{"compound": "P-3m1 La2O3(0001) on P4/nmm TmOI(001), fit 2", "method": "ML-r²SCAN+rVV10", "dipole potential step across the interface [eV]": 0.28}
{"compound": "Fddd TiGe2(111) on F-43m InAs(110)", "method": "ML-r²SCAN+rVV10", "dipole potential step across the interface [eV]": 0.07}
{"compound": "Cs2GeF6(111)/cubic SrZrO3(100) stack", "method": "ML-r²SCAN+rVV10", "dipole potential step across the interface [eV]": -0.89}
{"compound": "BaSe(100)/Bi2O2Te(112) stack", "method": "ML-r²SCAN+rVV10", "dipole potential step across the interface [eV]": -0.73}
{"compound": "YB4(001)/CaTe(100) stack", "method": "ML-r²SCAN+rVV10", "dipole potential step across the interface [eV]": 0.59}
{"compound": "Fddd TiSi2(001) on Pm-3m SrHfO3(100)", "method": "ML-r²SCAN+rVV10", "dipole potential step across the interface [eV]": 1.20}
{"compound": "ZnTe(100)/InS(010) stack", "method": "ML-r²SCAN+rVV10", "dipole potential step across the interface [eV]": -0.85}
{"compound": "ZrS2(0001)/InPO4(010) stack", "method": "ML-r²SCAN+rVV10", "dipole potential step across the interface [eV]": -0.24}
{"compound": "BiAlO3(11-20)/BP(110) stack", "method": "ML-r²SCAN+rVV10", "dipole potential step across the interface [eV]": -1.14}
{"compound": "Pm-3m RuAl(100) on Pnma ScAlO3(001)", "method": "ML-r²SCAN+rVV10", "dipole potential step across the interface [eV]": 0.27}
{"compound": "SrCl2(111)/ErAuSn(110) stack", "method": "ML-r²SCAN+rVV10", "dipole potential step across the interface [eV]": -0.68}
{"compound": "Pnnm CuSe2(010) on P4/nbm BaAl2Te4(100)", "method": "ML-r²SCAN+rVV10", "dipole potential step across the interface [eV]": 0.25}
{"compound": "TiRu(110)/SrCO3(100) stack", "method": "ML-r²SCAN+rVV10", "dipole potential step across the interface [eV]": 1.75}
{"compound": "Pd(100)/BaSe3(101) stack, coincidence cell 2", "method": "ML-r²SCAN+rVV10", "dipole potential step across the interface [eV]": 0.83}
{"compound": "AlN(10-10)/BaMg2As2(0001) stack", "method": "ML-r²SCAN+rVV10", "dipole potential step across the interface [eV]": 0.56}
{"compound": "R-3c LaAlO3(10-14) on Pnma BaTiO3(010), fit 4", "method": "ML-r²SCAN+rVV10", "dipole potential step across the interface [eV]": 0.97}